These calculated values have been blurred a little, so none is exact

monoclinic hafnia, helium diffusing interstitially, q = 0 by approximate HSE06 -> migration barrier within the (1 0 0) plane 1.21 eV
theta-Al2O3 (space group C2/m), Al vacancy by approximate HSE06 (remark: the host may rearrange around v_Al(+1)) -> E_c − ε(+1/0) 5.18 eV
ordered Hf0.5Zr0.5O2 (space group #7), W(Hf), an ordered alloy by approximate HSE06 -> ε(+1/0) − E_v 3.12 eV
zinc-blende gallium arsenide, Te(As)-Si(Ga) by approximate HSE06 -> association energy for neutral pair from neutral constituents (isolated defects minus complex) 0.11 eV
quartz (silica) (space group #154), Cu(i)-Ga(Si) by approximate HSE06 -> association energy for Ga(Si)^-1 + Cu(i)^+1 -> (Ga(Si)–Cu(i))^0 (isolated defects minus complex) 1.81 eV
c-silicon, Zn(Si)-Sn(Si) by approximate HSE06 -> association energy for Sn(Si)^0 + Zn(Si)^-1 -> (Sn(Si)–Zn(Si))^-1 (isolated defects minus complex) 0.15 eV
2H-WSe2 (space group P63/mmc), Re on W's site next to interstitial H by approximate HSE06 -> ε(+1/0) − E_v 0.73 eV
beta-silicon nitride (space group #176), Hf(Si)-Hf(Si) by approximate HSE06 -> association energy for p-type limit, E_F = E_v (isolated defects minus complex) -0.27 eV
monoclinic ZrO2 (space group P21/c), C on O's site next to Sr on Zr's site by approximate HSE06 -> association energy for C(O)^+2 + Sr(Zr)^-2 -> (C(O)–Sr(Zr))^0 (isolated defects minus complex) 1.9 eV
4H-silicon carbide (space group #186), O(C)-Al(Si) by approximate HSE06 -> E_c − ε(0/−1) 0.18 eV
hafnon (hafnium silicate), P(Si)-F(O) by approximate HSE06 (remark: the host may rearrange around F_O(-1)) -> association energy for F(O)^-1 + P(Si)^+1 -> (F(O)–P(Si))^0 (isolated defects minus complex) 1.87 eV
wurtzite aluminum nitride, Va(Al)-mediated Ga(Al) diffusion, q = -3 by approximate HSE06 -> migration barrier within the (0 0 1) plane 2.6 eV
bulk 2H-tungsten disulfide, zinc diffusing interstitially, q = +2 by approximate HSE06 -> migration barrier within the (0 0 1) plane 0.56 eV
fluorite-type calcium fluoride, zirconium diffusing interstitially, q = +2, unpaired electrons: 2 by approximate r²SCAN (remark: r2SCAN's barrier changed by -0.58 eV from the smaller supercell to the larger, so it may not be converged in the cell's size; The lowest form's or the saddle's largest moves, in the smaller cell and then in HSE06, add up to over 0.8 Å, so HSE06's value is less sure) -> migration barrier for 3D diffusion 3 eV
zinc-blende indium phosphide (space group #216), H(i)-Se(P) by approximate HSE06 -> association energy for Se(P)^+1 + H(i)^+1 -> (Se(P)–H(i))^+2 (isolated defects minus complex) -0.38 eV
IGZO (space group #10), Va(Ga)-Li(Zn), an ordered alloy by approximate HSE06 (remark: the host may rearrange around Li_Zn–v_Ga(+1); Li_Zn–v_Ga(0) can rearrange into a lower defect; Li_Zn–v_Ga can rearrange into a lower defect) -> ε(+1/0) − E_v 1.13 eV